Surrogate-model predictions

When Cr$_{3}$Si (100) (Pm$\bar{3}$n)/ZrN (100) (Fm$\bar{3}$m) is calculated with ML-predicted r2SCAN+rVV10, the work of separation is 3.7 J/m².